Surrogate-model predictions

## Ti<sub>2</sub>AlN(0001) on a Ba<sub>4</sub>As<sub>2</sub>O(101) substrate
ML-estimated r2SCAN+rVV10 results
remark: this method failed a lab check: work of separation
work of interfacial separation: 1.66 J m-2

## RbO(001) on a CuGaSe<sub>2</sub>(101) substrate
ML-estimated r2SCAN+rVV10 results
work of interfacial separation: 0.41 J m-2

## Fe<sub>3</sub>Al<sub>2</sub>Si<sub>4</sub>(001) on a SrGa<sub>4</sub>(103) substrate
ML-estimated r2SCAN+rVV10 results
work of interfacial separation: 2.09 J m-2

## YPd<sub>3</sub>(111) on a Zr<sub>3</sub>Al<sub>3</sub>C<sub>5</sub>(0001) substrate
ML-estimated r2SCAN+rVV10 results
work of interfacial separation: 3.17 J m-2

## Nb(110) on an YZn(110) substrate
ML-estimated r2SCAN+rVV10 results
work of interfacial separation: 2.93 J m-2

## Cmcm ZrGe2(010) on P63mc GaN(11-20)
ML-estimated r2SCAN+rVV10 results
remark: this method failed a lab check: work of separation
work of interfacial separation: 2.81 J m-2

## δ-NbN(100) on a Rh<sub>2</sub>S<sub>3</sub>(001) substrate
ML-estimated r2SCAN+rVV10 results
remark: this method failed a lab check: work of separation
work of interfacial separation: 1.75 J m-2

## CoGa(111) on an Ag<sub>3</sub>Sn(100) substrate
ML-estimated r2SCAN+rVV10 results
work of interfacial separation: 2.54 J m-2

## ScSi(001) on a tetragonal BaTiO<sub>3</sub>(100) substrate
ML-estimated r2SCAN+rVV10 results
remark: this method failed a lab check: work of separation
work of interfacial separation: 1.6 J m-2

## TiSb<sub>2</sub>(110) on a Mg<sub>2</sub>SiO<sub>4</sub>(100) substrate
ML-estimated r2SCAN+rVV10 results
remark: this method failed a lab check: work of separation
work of interfacial separation: 0.84 J m-2

## ZrCoBi(110) on a BaZrN<sub>2</sub>(001) substrate
ML-estimated r2SCAN+rVV10 results
work of interfacial separation: 1.17 J m-2

## Pt<sub>2</sub>Si(100) on a CsICl<sub>2</sub>(01-12) substrate
ML-estimated r2SCAN+rVV10 results
remark: this method failed a lab check: work of separation
work of interfacial separation: 0.51 J m-2

## LaMg(110) on a Cs<sub>2</sub>HgO<sub>2</sub>(110) substrate
ML-estimated r2SCAN+rVV10 results
remark: this method failed a lab check: work of separation
work of interfacial separation: 2.43 J m-2

## CsAu(110) on a ZrSiO<sub>4</sub>(100) substrate
ML-estimated r2SCAN+rVV10 results
work of interfacial separation: 0.69 J m-2

## Nb<sub>3</sub>S<sub>4</sub>(10-10) on a Mo<sub>2</sub>C(010) substrate
ML-estimated r2SCAN+rVV10 results
work of interfacial separation: 2.48 J m-2

## BaAg<sub>5</sub>(11-21) on a KF(100) substrate
ML-estimated r2SCAN+rVV10 results
remark: this method failed a lab check: work of separation
work of interfacial separation: 0.42 J m-2